formula, space group, functional, result
Sc2Te3, P-421c, ML-r2SCAN and r2SCAN+rVV10, electronic permittivity 11.8
V3InSbAsO13, "Pnma, #62", ML-DFT-r2SCAN, electronic permittivity by r2SCAN 3.94
AlInC9S27, P61, ML-DFT-HSE06, electronic permittivity 4.27
Na2Ga2SeS2, "C2/m, #12", ML-r2SCAN and r2SCAN+rVV10, electronic permittivity 5.21